# Properties predicted by machine learning (not calculations)

formula, symmetry, functional, infrared intensity sum [km/mol]
La2AlN3, C2/c, ML-r²SCAN, 9468
MoOF4, P21/c, ML-r2SCAN+rVV10 and r2SCAN, 1765
Zn2Si2As3P, C2, ML-r²SCAN, 1860
Li2Ti2VN5, Cmc2_1, ML-r²SCAN, 22033
Rb2LiInF6, Fm-3m, ML-r²SCAN, 2002
K4BeAs2, Pm, ML-r2SCAN+rVV10 and r2SCAN, 1369
La3CuO2Se3, Pnma, ML-r²SCAN, 5957
NdBr3, P63/m, ML-r2SCAN+rVV10 and r2SCAN, 511
Mg3Fe4Co2C6, Pbca, ML-r²SCAN, 11628
molybdenum dichloride dioxide (MoO2Cl2), Cc, ML-r2SCAN+rVV10 and r2SCAN, 4125
NaCa2Tl3Ag4Ge2Te10, P3, ML-r2SCAN+rVV10 and r2SCAN, 3032
Mg2Sn3O8, C2/m, ML-r²SCAN, 7866